Task: estimate the ML-r²SCAN+rVV10 result for Co3AlO in Pm-3m.
Answer: ω_p 2.62 eV